Estimates only: a machine-learned model predicted what each named method would give, and no value below is a calculation or measurement. Some random noise has been added.

For a film of Ca(111) on Ti-ended Ti2AlC(0001) (211 MAX structure) with 1.3e15 atoms/cm² of S at the interface (remark: not checked against measurements), we find the ML-predicted r2SCAN relaxed separation work to be 2.7 J/m2.
ML-predicted r2SCAN relaxed interfacial work of separation for the Y(0001)/tetragonal zirconia-type ZrO2(001) interface with 2.8 atoms of C per square nanometre (remark: not checked against measurements): 2.02 J/m².
ML-predicted r2SCAN+rVV10 separation energy per unit area (after relaxation, impurity kept on the side that minimizes the energy) for Co(0001) on SrO-ended cubic perovskite-type SrTiO3(001) with 6.6 atoms/nm² of B trapped beneath the film (remark: this method failed a lab check: a work of adhesion's change between two substrates): 2.72 J/m².
Q: What is the ML-predicted r2SCAN relaxed separation work (lower of the values for leaving the impurity on the film or on the substrate) for a film of Ag(001) on ZrO2(001) (tetragonal zirconia structure) with 12.4 atoms/nm² of F at the interface (remark: not checked against measurements)? A: 1.2 J/m².
ML-predicted r2SCAN | Pd(111) on PtCoO2(11-20) (delafossite structure) with 10.4 H atoms per square nanometre where the two meet (remark: not checked against measurements) | interfacial work of separation | about 1.6 J/m²
We consider Cu(001) on TiC(110) (rock salt structure) with H at a dose of 1.4e15 cm^-2 where the two meet (remark: this method has passed no lab check, and failed one on pairs that react), for which the ML-predicted r2SCAN+rVV10 work of adhesion (energy per area to part the interface into relaxed surfaces, leaving the impurity where the energy is lower) is about 1.76 J/m².
With the ML-predicted r2SCAN functional, the relaxed work of adhesion for the Ru(0001)/Si-ended X1 oxyorthosilicate-type La2SiO5(010) interface with 1.3e15 atoms/cm² of O (remark: not checked against measurements) works out to 0.4 J/m².
The separation energy per unit area (after relaxation, impurity kept on the side that minimizes the energy) that ML-predicted r2SCAN+rVV10 assigns to Au(001) in contact with delafossite-type PtCoO2(01-12) across an interface containing 13.9 P atoms per square nanometre (remark: this method has passed no lab check, and failed one on pairs that react) is 1.8 J/m².
As for Au(111) in contact with TiSi2(010) (C49 structure) across an interface containing 9.6e14 atoms/cm² of S (remark: not checked against measurements), the relaxed separation energy per unit area with ML-predicted r2SCAN comes out at 0.22 J/m2.
Entry for the Pt(111)/SiO2(101) (α-cristobalite structure) boundary decorated with 4.9 F atoms per square nanometre (remark: this method failed a lab check: a work of adhesion's change between two substrates): ML-predicted r2SCAN+rVV10 relaxed work of adhesion = 0.9 J/m2.
This section concerns an interface holding F at a coverage of 0.90 ML between Pb(111) and RuB2(110) (ruthenium diboride structure) (remark: not checked against measurements), whose relaxed work of adhesion in ML-predicted r2SCAN is 0.2 J/m2.
Here the relaxed interfacial work of separation for Au(111)/TiSi2(001) (C49 structure) with H at 0.50 monolayer coverage between film and substrate (remark: not checked against measurements) is given by ML-predicted r2SCAN as about 1.3 J/m².
In this work, the work of separation (relaxed separated slabs minus the joined interface, per unit area, with the impurity on its preferred side) for the Na(110)/TaB(111) (CrB structure) interface after the addition of 2.5 atoms of S per square nanometre (remark: this method has passed no lab check, and failed one on pairs that react) at the ML-predicted r2SCAN+rVV10 level is 1.5 J/m².
For a layer of Cu(111) on a substrate of B2O3(01-11) (trigonal boria structure) with S at 10.2 atoms per nm² sandwiched between them (remark: not checked against measurements), the interfacial work of separation expected from ML-predicted r2SCAN is 0.1 J/m2.
The ML-predicted r2SCAN+rVV10 number for the relaxed film-substrate work of separation of Tl(0001) on MgB2(10-11) (aluminium diboride structure) with H at an areal density of 3.7 nm^-2 where the two meet (remark: this method has passed no lab check, and failed one on pairs that react) is about 0.94 J/m2.
This section concerns Pd(001)/rock salt-type TiN(001) with S impurities at 8.4e14 cm⁻² between film and substrate (remark: this method has passed no lab check, and failed one on pairs that react), whose relaxed separation work (lower of the values for leaving the impurity on the film or on the substrate) in ML-predicted r2SCAN+rVV10 is about 1.39 J/m2.
The relaxed adhesion energy (work per area to split the interface, minimized over which surface keeps the impurity) obtained with ML-predicted r2SCAN for BaO(001) (rock salt structure) covered first with N impurities at 7.5e14 cm⁻² and then with Pd(111) (remark: not checked against measurements) is 0.6 J/m².
The short answer is that the ML-predicted r2SCAN interfacial work of separation (both surfaces relaxed, impurity retained by the one that binds it more strongly) for rutile-type MgF2(101) covered first with a sheet density of 8.5e14 F atoms per cm² and then with Nb(110) (remark: not checked against measurements) is 0.42 J/m2.
